Please note that all values here are machine-learned estimates of the indicated method's results, not actual calculations or measurements. Some random noise has been added.

Question: For the Al$_\text{i}$-Vac$_\text{As}$ complex in zinc-blende AlAs (F$\bar{4}$3m, cubic), what is the binding energy E$_{b}$ (positive means attraction) for neutral pair from neutral constituents in ML-estimated HSE06? Answer: 2.7 eV.
Note that the ML-estimated HSE06 Eb (neutral pair from neutral constituents, positive means attraction) for a vacancy–Ni defect pair (v(Zn)–Ni(Zn)) in B4 ZnO is 2.3 eV.
Note on the interface between Cu(111) and HfO$_2$(111) (baddeleyite structure) containing 4.1 chlorine atoms per square nanometre (remark: this method failed a lab check: a work of adhesion's change between two substrates): interfacial work of separation (both surfaces relaxed, impurity retained by the one that binds it more strongly) with ML-estimated r²SCAN+rVV10 is 0.6 J/m2.
With the ML-estimated r2SCAN functional, the interface segregation energy (lowest-energy interface site minus semiconductor bulk site) for a single antimony atom replacing Ge at the PrYO$_3$/Ge(100) interface (remark: an idealized interface; a learned potential made the glass) works out to -0.4 eV.
The defect-pair binding energy (all species neutral, positive for attraction) that ML-estimated HSE06 assigns to an extra iron atom on the monolayer paired with barium at a site normally held by W at nearest-neighbour distance in WSe$_2$ monolayer is 1.7 eV.
According to ML-estimated HSE06, the incremental interstitial binding energy for the defect in diamond cubic Si made by adding one niobium atom in an interstitial position to a single P4V defect (remark: all defects neutral) equals 1.92 eV.
The table lists the ML-estimated HSE06 binding energy of the complex (energy cost of separating the pair) for neutral pair from neutral constituents for the O-Hf pair (O(i)–Hf(Ge)) in diamond-cubic Ge as about 2.0 eV.
For the dopant segregation energy (best interface site relative to the semiconductor interior, negative if the interface is preferred) of tellurium on a host lattice site at the buried interface of Mg-covered Si(111) (remark: an idealized interface), ML-estimated r2SCAN yields -1.6 eV.
Q: What is the ML-estimated HSE06 pairing energy (isolated defects minus complex) for neutral defects for a carbon atom occupying a silicon lattice site complexed with a nitrogen atom occupying a germanium lattice site in zinc-blende SiGe (F4̄3m, ordered mixed crystal)? A: 0.8 eV.
In the ML-estimated HSE06 description of the defect in silicon-I made by adding the iron interstitial to a monovacancy with four Ge substituted in its first shell (remark: all defects neutral), the interstitial-to-cluster binding energy is 3.43 eV.
The short answer is that the ML-estimated r2SCAN segregation energy (negative when the best interface site is more stable than a site inside the semiconductor) for the Sc$_5$Si$_3$ (Mn5Si3 type)/Si(111) interface with one antimony atom in place of a host Si atom (remark: an idealized interface) is -1.2 eV.
System: Ag(001) bonded to TaSi$_2$(0001) (C40 type) with 8.1 atoms of boron per square nanometre in between (remark: this method has passed no lab check, and failed one on pairs that react); functional: ML-estimated r²SCAN+rVV10; relaxed separation energy per unit area: 1.75 J/m2.
The ML-estimated HSE06 result for the binding energy (positive if they attract) (between neutral defects) of Ba on Ge's site next to Sr on Ge's site in diamond-cubic Ge (Fd-3m) is 1.9 eV.
